Machine-learning estimates, not calculations

estimated r2SCAN+rVV10 run on Co2AlSi2 (0001)/SrZrN2 (10-14) interface (remark: this method failed a lab check: work of separation) finished: ideal work of separation = 1.6 J m⁻²